Q: What does ML-r²SCAN give for HfNbB2 (Pca21)?
A: The electronic DOS at the Fermi energy is 0.348 per eV per atom.

Task: estimate the ML-r²SCAN result for Y5SeS4 (I4/m).
Answer: electronic DOS at the Fermi energy 0.446 per eV per atom